ML-r2SCAN+rVV10 shifted to the HSE06 gap predicts that C7H14CuN4O2 (P2_1) has a reciprocal dispersive power of 38.

ML-r2SCAN shifted to the HSE06 gap gives PbGd8O13 (R-3m) a reciprocal dispersive power of 29.

ML-r2SCAN shifted to the HSE06 gap predicts that Nb3Ir(VO4)6 (Pc) has a reciprocal dispersive power of 8.

ML-r2SCAN+rVV10 shifted to the HSE06 gap predicts that Tl10Te4Se6O25 (P-1) has a reciprocal dispersive power of 21.

ML-r2SCAN shifted to the HSE06 gap predicts that CaZnO2 (Pnma) has a reciprocal dispersive power of 31.

ML-r2SCAN+rVV10 shifted to the HSE06 gap predicts that Pr(HSO3)(SO3) (Pca2_1) has a reciprocal dispersive power of 49.

ML-r2SCAN+rVV10 shifted to the HSE06 gap predicts that C21H14ClNO (P-1) has a reciprocal dispersive power of 11.

ML-r2SCAN shifted to the HSE06 gap with spin–orbit coupling predicts that Li3AtBr2 (Cc) has a reciprocal dispersive power of 25.

ML-r2SCAN+rVV10 shifted to the HSE06 gap predicts that Cs2BeS2 (P-6) has a reciprocal dispersive power of 23.

ML-r2SCAN+rVV10 shifted to the HSE06 gap gives C4H11GaN2S2 (P2_1/c) a reciprocal dispersive power of 34.

ML-r2SCAN shifted to the HSE06 gap predicts that AgCo(SO3)2 (Pnma) has a reciprocal dispersive power of 38.

ML-r2SCAN shifted to the HSE06 gap gives Ba2GaNbO6 (C2) a reciprocal dispersive power of 31.

ML-r2SCAN+rVV10 shifted to the HSE06 gap gives C14H10Cl4Mn2N8 (P2_1/c) a reciprocal dispersive power of 21.

ML-r2SCAN shifted to the HSE06 gap predicts that SrMgZn2F8 (I-4) has a reciprocal dispersive power of 96.

ML-r2SCAN+rVV10 shifted to the HSE06 gap gives H20C4S7O34 (R-3m) a reciprocal dispersive power of 84.

ML-r2SCAN shifted to the HSE06 gap predicts that Sr2GaCu2AlO7 (Ima2) has a reciprocal dispersive power of 13.